The following values are all machine-learning estimates of the named functional's results, rather than calculations or measurements. Some random noise has been added.

Going by ML-estimated HSE06, the neutral complex binding energy for a pair of adjacent defects in SiGe (F-43m) comprising an extra Ru atom between lattice sites and substitutional Nb on the Si site should be 1.5 eV.
The ML-estimated r2SCAN value of the work of separation (relaxed, with the impurity staying on whichever surface gives the lower energy) for the Ag(111)/Ca-ended CaSnO3(010) (orthorhombic perovskite structure) stack with Si at an areal density of 3.2 nm^-2 between the layers (remark: not checked against measurements) is about 1.13 J/m2.
Turning to the Cu(111)/LaGaO3(100) (orthorhombic perovskite structure) junction incorporating 8.6 atoms of B per square nanometre (remark: not checked against measurements), the ML-estimated r2SCAN relaxed work of adhesion amounts to 1.7 J/m².
This section concerns a layer of Mo(110) on a substrate of polar orthorhombic hafnia-type ZrO2(210) with C at 12.1 atoms per nm² sandwiched between them (remark: not checked against measurements), whose relaxed adhesion energy (work per area to split the interface, minimized over which surface keeps the impurity) in ML-estimated r2SCAN is 1.32 J/m².
The separation energy per unit area (after relaxation, impurity kept on the side that minimizes the energy) that ML-estimated r2SCAN assigns to Cd(0001) on ReB2(10-10) (rhenium diboride structure) with 7.4 Cl atoms per square nanometre between them (remark: not checked against measurements) is about 0.5 J/m².
System: the Cr_i defect attached to a monovacancy with three S substituted in its first shell in Si (Fd-3m); functional: ML-estimated HSE06; attachment energy (one extra neutral interstitial joining a neutral cluster, positive if bound): about 0.9 eV.
As for the CuZn(110)-on-N-ended TaN(0001) (tungsten carbide structure) interface carrying Cl at a coverage of 0.58 ML (remark: not checked against measurements), the relaxed work of separation with ML-estimated r2SCAN comes out at 0.3 J/m².
Within ML-estimated r2SCAN+rVV10, the relaxed film-substrate work of separation for the Cu(001)-on-Sb2O3(100) (valentinite structure) interface carrying 12.8 S atoms per square nanometre (remark: this method failed a lab check: a work of adhesion's change between two substrates) comes to about 0.5 J/m².
Next is a single N interstitial at the buried interface of Ni3B-covered Si(110) (remark: an idealized interface), where ML-estimated r2SCAN puts the interface segregation energy (referenced to the dopant inside the semiconductor, negative if the best interface site attracts it) at -1.06 eV.
The ML-estimated HSE06 result for the incremental interstitial binding energy of a monovacancy with one Sn substituted in its first shell in Si (Fd-3m) after capturing an interstitial N atom (remark: all defects neutral) is 3.3 eV.
With exchange and correlation described by ML-estimated r2SCAN, the interface segregation energy (lowest-energy interface site minus semiconductor bulk site) for one N atom in an interstitial position located at the Ge(001)/Eu boundary (remark: an idealized interface) is about -3.8 eV.
